Machine-learning estimates, not calculations

We ran ML-predicted HSE06 on the Ti_Ga-O_i complex in zinc-blende GaAs (space group F-43m) and found that its energy gain upon Ti_Ga(+1) + O_i(0) → Ti_Ga–O_i(+1) is 0.37 eV. We ran estimated HSE06 on molybdenum substituting for boron next to substitutional silicon on the boron sublattice in zinc-blende BAs and found that its charge-conserving binding energy for Mo_B(+1) + Si_B(+1) → Mo_B–Si_B(+2) is -0.27 eV. When substitutional Fe on the Al sublattice next to Ti at an Al site in α-Al2O3 (space group R-3c) is calculated with ML-HSE06, the reaction energy gain for Fe_Al(-1) + Ti_Al(0) → Fe_Al–Ti_Al(-1) is 0.32 eV. We ran estimated HSE06 on the C_Zn-Na_i pair in ZnTe (space group F-43m) and found that its binding energy (positive if they attract) (C_Zn(+2) + Na_i(+1) → C_Zn–Na_i(+3)) is -0.51 eV. We ran ML-HSE06 on a nearest-neighbor pair of W in place of one Hf atom and substitutional Mo on the Hf sublattice in ferroelectric orthorhombic HfO2 and found that its stabilization energy of the pair in Mo_Hf(0) + W_Hf(+1) → Mo_Hf–W_Hf(+1) is 0.24 eV. When interstitial Cu next to interstitial Li in cubic InP (space group F-43m) is calculated with ML-estimated HSE06, the reaction energy gain for Cu_i(+1) + Li_i(+1) → Cu_i–Li_i(+2) is -0.19 eV. When the nearest-neighbour configuration of Co at an interstitial site and a single H interstitial in diamond cubic Si (space group Fd-3m) is calculated with estimated HSE06, the defect-pair binding energy for Co_i(+1) + H_i(+1) → Co_i–H_i(+2) is -0.2 eV. We ran ML-predicted HSE06 on S occupying one N site with one Cr atom in an interstitial position as its nearest neighbour in beta-Si3N4 and found that its pair binding energy at total charge 0 is 1.5 eV.